Neither calculated nor measured, every value below is a machine-learned model's estimate of what the named method would find. Some random noise has been added.

System: Ru(0001) on TaB(111) (CrB structure) with oxygen at 8.2 atoms per nm² trapped beneath the film (remark: not checked against measurements); functional: surrogate r2SCAN; interfacial work of separation (both surfaces relaxed, impurity retained by the one that binds it more strongly): 0.9 J/m2.
Density functional theory with surrogate r2SCAN puts the relaxed interfacial work of separation for the Sr(001)/YSi(010) (CrB structure) interface with an amount of sulfur equivalent to 1.81 ML (remark: not checked against measurements) at about 0.0 J/m2.
In the surrogate r2SCAN+rVV10 description of the Ti(0001)/NbO(110) (niobium monoxide structure) boundary decorated with 7.3 boron atoms per square nanometre (remark: this method has passed no lab check, and failed one on pairs that react), the relaxed adhesion energy (work per area to split the interface, minimized over which surface keeps the impurity) is 3.9 J/m2.
The surrogate r2SCAN film-substrate work of separation (including relaxation, with the impurity remaining on the surface where it is more stable) for a film of Sn(100) on Ta-terminated Ta2N(0001) (ε-Fe2N structure) with silicon at a coverage of 0.83 ML at the interface (remark: not checked against measurements) is about 1.3 J/m2.
In the surrogate r2SCAN description of Mo(110) deposited over sulfur at a coverage of 0.55 ML on TiN(110) (rock salt structure) (remark: not checked against measurements), the relaxed work of separation (cost per unit area of detaching the film, with the impurity on the more favourable face) is 1.5 J/m2.
For a film of TiN(001) on TaN-terminated Ta2N(-12-11) (ε-Fe2N structure) with 4.9 boron atoms per square nanometre at the interface (remark: not checked against measurements), the surrogate r2SCAN work of adhesion (energy per area to part the interface into relaxed surfaces, leaving the impurity where the energy is lower) is 2.0 J/m2.
The surrogate r2SCAN+rVV10 number for the relaxed interfacial work of separation of an interface holding carbon at a coverage of 1/4 ML between Ag(111) and Ta-terminated TaN(0001) (tungsten carbide structure) (remark: this method has passed no lab check, and failed one on pairs that react) is 2.7 J/m2.
Within surrogate r2SCAN, the work of separation (relaxed separated slabs minus the joined interface, per unit area, with the impurity on its preferred side) for an interface holding 10.6 atoms of phosphorus per square nanometre between V(110) and LaInO3(100) (orthorhombic perovskite structure) (remark: not checked against measurements) comes to 1.02 J/m2.
In this work, the work of separation after relaxation for Au(111)/TaSi2(10-11) (C40 structure) with 1.4e15 sulfur atoms per square centimetre between film and substrate (remark: not checked against measurements) at the surrogate r2SCAN level is 0.0 J/m2.
Modelling an overlayer of Li(110) on Ta2C(0001) (anti-CdI2 structure) with 13.8 nitrogen atoms per square nanometre at the buried interface (remark: not checked against measurements) with surrogate r2SCAN, one finds that the impurity-modified work of separation is about 3.96 J/m2.
In the surrogate r2SCAN+rVV10 description of SnO(001) (litharge structure) coated with Cd(0001), with manganese at an areal density of 11.3 nm^-2 at the boundary (remark: this method failed a lab check: a work of adhesion's change between two substrates), the work of separation (relaxed, with the impurity staying on whichever surface gives the lower energy) is 1.1 J/m2.
In surrogate r2SCAN+rVV10, the work of adhesion (energy per area to part the interface into relaxed surfaces, leaving the impurity where the energy is lower) associated with an interface holding a sheet density of 1.4e15 hydrogen atoms per cm² between Cu(111) and Ta-terminated Ta2N(0001) (ε-Fe2N structure) (remark: this method has passed no lab check, and failed one on pairs that react) is about 2.3 J/m2.
For the work of adhesion (energy per area to part the interface into relaxed surfaces, leaving the impurity where the energy is lower) for Sn(100) deposited over 2.5 nitrogen atoms per square nanometre on CoSi2(111) (fluorite structure) (remark: not checked against measurements), the surrogate r2SCAN value is 1.3 J/m2.
In surrogate r2SCAN, the relaxed work of adhesion associated with a layer of Ir(111) on a substrate of OsO2(110) (rutile structure) with 5.0 atoms/nm² of boron sandwiched between them (remark: not checked against measurements) is 2.56 J/m2.
For reference, the surrogate r2SCAN+rVV10 separation energy per unit area (after relaxation, impurity kept on the side that minimizes the energy) for Rh(001)/B-terminated NbB2(0001) (aluminium diboride structure) with 8.6e14 atoms/cm² of sulfur between film and substrate (remark: this method has passed no lab check, and failed one on pairs that react) is 0.6 J/m2.
Surrogate r2SCAN+rVV10 predicts the relaxed work of separation (impurity left on the energetically preferred surface) for Al3Sc(111) on Ta2C(0001) (anti-CdI2 structure) with an amount of sulfur equivalent to 3/4 ML where the two meet (remark: this method has passed no lab check, and failed one on pairs that react) to be 1.42 J/m2.
Method: surrogate r2SCAN+rVV10; property: work of separation (relaxed separated slabs minus the joined interface, per unit area, with the impurity on its preferred side); structure: Pd(111) bonded to PtCoO2(11-20) (delafossite structure) with 9.5e14 atoms/cm² of nitrogen in between (remark: this method has passed no lab check, and failed one on pairs that react); value: 1.7 J/m2.
